crystal; symmetry; case; functional; remark; result
orthorhombic LuMgGaS4; Imma, #74; -; ML-HSE06, on the structure from r²SCAN+rVV10; -; electronic contribution to the relative permittivity at the HSE06 level 5.54
TiTeS in bilayer form; -; -; ML-r²SCAN+rVV10; this method failed a lab check; reversible work of separation per unit interface area 0.319 J/m^2
Rh(001)/Pt2Si(101); -; -; ML-r²SCAN+rVV10; this method failed a lab check; interfacial cleavage energy 3.59 J/m^2
Li4Ba3As4; Immm; -; ML-r²SCAN; without LO-TO splitting; highest phonon wavenumber at q = 0 (without LO–TO splitting) 377 1/cm
trigonal Hf2Ni6Ir; P-3m1, #164; -; ML-r²SCAN; -; estimated E_g 0.00 eV
HfCo on Si(110); -; -; ML-r²SCAN with HSE06 band edges; this method failed a lab check; n-type Schottky barrier 0.38 eV
HgMnWO6; P312; -; ML-r²SCAN+U; -; elastic shear modulus 40.2 GPa
tetragonal ZrTiTeO6; P4/n, #85; -; ML-r²SCAN+rVV10; -; bulk modulus B_0 101 GPa
cubic BN; F-43m, #216; hydrogen interstitial defect; ML-r²SCAN; further charges may be stable; transition level ε(+/0) measured from the VBM 3.71 eV
NaTaS3; Pnma; Ti on Ta's site, in the growth that favours it most; ML-r²SCAN with HSE06 band edges; further charges may be stable; defect formation energy E^f for a mid-gap Fermi level 0.65 eV
amorphous Si53Fe47 oxynitride with 32% N; -; -; ML-r²SCAN+rVV10; a learned potential made the glass; E 111 GPa
ZrO2 with an OsRu overlayer, with 2 O/nm² at the interface; -; -; ML-r²SCAN; "a learned potential made the glass; this method failed a lab check"; effective work function 4.68 eV
trigonal Sn12Pt2Zn7; P-3, #147; (0001)-oriented surface; an ML model of the study of adsorption in HSE06+D4 (starting from r²SCAN's structures); -; HSE06-D4 adsorption energy of OH -0.04 eV
cubic Mg6SnO8; Fm-3m, #225; T = 300 K; ML-r²SCAN; -; lattice thermal conductivity κ_pure of isotopically pure material 10.7 W/m-K
tetragonal Zr3Ge; P4_2/n, #86; single Zr ↔ Ge site swap, charge: 0; ML-r²SCAN; -; formation energy of a close antisite pair 2.97 eV
1L-ZrSe2 in contact with In(101); -; -; ML-r²SCAN+rVV10 with HSE06 band edges; this method failed a lab check; n-type Schottky barrier 0.21 eV
Si/Ge0.9375Si0.0625 interface grown on Si0.4375Ge0.5625(001); -; -; ML-HSE06 + spin-orbit coupling; this method failed a lab check; conduction band step from Si to Si0.0625Ge0.9375 0.69 eV
PbTiO3/La0.5Bi0.5ScO3 on KTa0.25Nb0.75O3(001); -; -; an ML model of a dielectric-dependent hybrid + spin-orbit coupling; this method failed a lab check; conduction band step from PbTiO3 to La0.5Bi0.5ScO3 1.25 eV
rhombohedral TiPO4; R3m, #160; -; ML-r²SCAN+U and HSE06; -; static k value 9.0
amorphous Al22Te62Ge16; -; -; ML-r²SCAN+D3; a learned potential made the glass; form. energy -0.16 eV atom⁻¹
Pm-3m ScPt3(100) contact to P6_3mc CdS(10-10); -; -; ML-r²SCAN+rVV10 with HSE06 band edges; this method failed a lab check; n-type Schottky barrier 0.36 eV
stannite Cu2CdGeTe4; -; yttrium substitutional on copper, in the growth regime where the defect forms most readily; ML-r²SCAN+rVV10 with HSE06 band edges; further charges may be stable; defect formation energy E^f for a mid-gap Fermi level 2.46 eV
monoclinic Ca2SiSe4; P2_1/m, #11; -; ML-r²SCAN and r²SCAN+rVV10; -; static k value 14.8
CaBiO3; C2/m; -; ML-r²SCAN; -; conduction-band effective mass 0.52 m_0
orthorhombic Ce5As4Te; Immm, #71; (011)-oriented surface; ML-r²SCAN+rVV10; -; WF 3.27 eV
SbBO4; C2/c; -; ML-HSE06; -; estimated E_g 4.09 eV
orthorhombic AgCuHfS3; Cmcm, #63; -; ML-r²SCAN; -; conduction-band effective mass 0.73 m_0
Hg0.375Cd0.625Se0.5625Te0.4375/Mg0.75Zn0.25Te interface grown on Zn0.4375Cd0.5625Te(110); -; -; ML-HSE06 + spin-orbit coupling; this method failed a lab check; conduction band step from Hg0.375Cd0.625Se0.5625Te0.4375 to Zn0.25Mg0.75Te 1.70 eV
tetragonal Zr10PbC6; P4/mmm, #123; -; ML-r²SCAN; -; intraband plasma frequency 2.62 eV
3C-SiC(001) contacted by HfMo2; -; -; ML-r²SCAN; -; interfacial energy 1.72 J/m^2
orthorhombic C6H9NS6; Amm2, #38; -; ML-r²SCAN+rVV10; -; estimated E_g 1.87 eV
HfO2 with a MgPd overlayer; -; -; ML-r²SCAN; a learned potential made the glass; unrelaxed interfacial separation energy per unit area 1.93 J/m^2